Surrogate-model predictions

anatase (TiO2), one Fe atom in an interstitial position immediately neighbouring N substituting for O by ML-estimated HSE06 → Fermi-level-dependent binding energy at mid-gap -0.76 eV
zinc-blende ZnTe, Zn-site Mg with an adjacent Zn vacancy with charge -2 by estimated r2SCAN → migration enthalpy 1.31 eV
h-BN, F at an interstitial site in the first coordination shell of an interstitial Fe atom by ML-HSE06 → complex binding energy with E_F at mid-gap 1.86 eV
diamond (C), N on the C site paired with a Na_C substitution by ML-HSE06 → charge-conserving binding energy for N_C(0) + Na_C(-2) → N_C–Na_C(-2) 5.43 eV
TiC in Fm-3m, vacancy-assisted Nb on Ti sites (with V_Ti), rock-salt by surrogate r2SCAN → energy barrier for diffusion (excluding formation) 5.4 eV
GaSb-I, substitutional Ba on the Ga sublattice next to a W atom occupying a Ga site by ML-predicted HSE06 (remark: shallow levels aren't counted) → transition level above valence band (0/-1) 0.7 eV
polar orthorhombic HfO2, I occupying one O site immediately neighbouring Mg at a site normally held by Hf by surrogate HSE06 → binding energy (positive if they attract) (between neutral defects) 5.97 eV
ZB InP, F_P-V_P complex by ML-HSE06 → binding energy for F_P(+1) + v_P(-1) → F_P–v_P(0) 0.95 eV
Ti, F_Ti–V_Ti pair, hcp by ML-r2SCAN → activation energy for migration 1.28 eV
LaAlO3 in R-3c, Au in interstitial configuration with charge +2, rhombohedral by surrogate HSE06 → long-range migration barrier 1.95 eV
zinc-blende SiGe in F-43m, one Al atom in place of a host Ge atom in the first coordination shell of the P-on-Si substitution, an ordered alloy by estimated HSE06 → binding energy (Fermi level at the valence band's top) 0.68 eV
4H-SiC, complex of Sb in place of one Si atom and a Ti_Si substitution by surrogate HSE06 (remark: shallow levels aren't counted) → ε(+1/0) − E_V 2.54 eV
diamond cubic Si, first-neighbour pair formed by a single K interstitial and a single Cr interstitial by ML-predicted HSE06 → binding energy of the pair in charge state +2 -0.14 eV
zinc-blende ZnSe, substitutional C on the Se sublattice next to Sc in place of one Zn atom by surrogate HSE06 → binding energy with the Fermi level at mid-gap 1.16 eV
hafnon, HfSiO4, Lu on the Hf sublattice directly beside a single As atom replacing Hf by surrogate HSE06 → complex binding energy, As_Hf(-3) + Lu_Hf(-1) → As_Hf–Lu_Hf(-4) -0.76 eV
monoclinic ZrO2 in P21/c, Mg substituting for Zr adjacent to Ba on the Zr sublattice by surrogate HSE06 → binding energy for all-neutral constituents 1.62 eV
Hf0.5Zr0.5O2 in hafnia's polar orthorhombic form, with Hf and Zr in alternate (001) planes, S at a site normally held by O immediately neighbouring a single Re atom replacing Zr by estimated HSE06 (remark: shallow levels aren't counted) → transition level above valence band (+5/+3) 1.51 eV
zinc-blende AlAs, complex of W on the Al sublattice and Cl occupying one As site at nearest-neighbour separation by ML-estimated HSE06 (remark: shallow levels aren't counted) → thermodynamic 0/-1 level above the valence band 1.9 eV
orthorhombic Si2N2O, Sn_Si substitution beside substitutional La on the Si sublattice by ML-predicted HSE06 (remark: shallow levels aren't counted) → transition level above valence band (0/-1) 1.81 eV
wurtzite GaN, substitutional Al on the Ga sublattice next to a Zr_Ga substitution by surrogate HSE06 → fixed-charge binding energy (q = +1) 0.01 eV
bulk 2H-WS2, complex of Hf in place of one W atom and interstitial F by surrogate HSE06 → binding energy (attraction positive) for Hf_W(0) + F_i(-1) → Hf_W–F_i(-1) 0.51 eV
rutile SnO2, substitutional F on the O site with Si on the Sn sublattice as its nearest neighbour by surrogate HSE06 → binding energy associated with F_O(+1) + Si_Sn(0) → F_O–Si_Sn(+1) 0.43 eV
α-SnO in P4/nmm, Cl on the O site paired with a Li_i interstitial by ML-predicted HSE06 → binding energy (attraction positive) for Cl_O(+1) + Li_i(+1) → Cl_O–Li_i(+2) -0.16 eV
α-quartz SiO2, interstitial Br atoms in charge state -1 by surrogate r2SCAN → migration enthalpy 0.24 eV